Crystal, Space group, Functional, Electronic permittivity
MgZn7Cr2Sn2Se12, "P1, #1", ML-HSE06 hybrid DFT, 7.12
Ti8FeGe4PbO24, "P-1, #2", ML-r2SCAN+U and HSE06, 4.80
Ba4Cu6ClO8F3, Cm, ML-PBEsol+U, 5.50
Na2Sc2B2TeO10, "P21/c, #14", ML-r2SCAN meta-GGA, 3.24
TlCu(TeO4)(OH), "P21/m, #11", ML-r2SCAN and HSE06, 4.02
BaMg2Ge2O7, C2/c, ML-r2SCAN meta-GGA, 2.92
ErInO3, "Ibca, #73", "ML-HSE06, on the structure from r2SCAN+U", 3.80
Rb2CaHg2Se4, "C2/m, #12", ML-r2SCAN meta-GGA, 5.67
BeZnHgBi2O6, "P21/c, #14", ML-r2SCAN0, 4.46
yttrium pyrogermanate, "C2/m, #12", ML-r2SCAN meta-GGA, 3.29
Ba3Cu2O4Br2, "I4/mmm, #139", ML-HSE06 hybrid DFT, 4.30
Fe5As3Se3, Pmm2, ML-HSE06 hybrid DFT, 13.0
PbAl2Ge2O8, "P4/mmm, #123", ML-r2SCAN meta-GGA, 3.16
Bi2Ti3O9, "P3c1, #158", ML-r2SCAN meta-GGA, 6.27
Na3B6O10Br, "R3m, #160", ML-HSE06 hybrid DFT, 2.50
NiZrF6, R-3, ML-r2SCAN+U and HSE06, 2.19